{"compound": "monoclinic La6Zn4O13", "space_group": "Cm", "method": "ML-r2SCAN+U", "shear modulus G [GPa]": 47.2}
{"compound": "film of Au3Cu on AlN(0001)", "method": "ML-r2SCAN with HSE06 band edges", "remark": "this method failed a lab check", "n-type barrier height [eV]": 2.40}
{"compound": "La3In2AuO9", "space_group": "Pmna", "method": "ML-r2SCANh", "remark": "without LO-TO splitting", "highest optical phonon frequency at Γ [1/cm]": 676}
{"compound": "Ac3TaO7", "space_group": "Cmcm", "system": "Ac and Ta on each other's sites, charge: 0", "method": "ML-DFT-r2SCAN", "total energy change on exchanging the positions of two nearby atoms [eV]": 2.77}